Neural-network predictions for known or invented materials (not simulated directly)

Q: What does ML-r²SCAN+rVV10 give for LaW2As5 (Pm)?
A: The formation energy per atom is -0.48 eV atom⁻¹.

Task: estimate the ML-r2SCAN meta-GGA result for MnPt5Rh (I41/amd).
Answer: formation energy per atom -0.29 eV atom⁻¹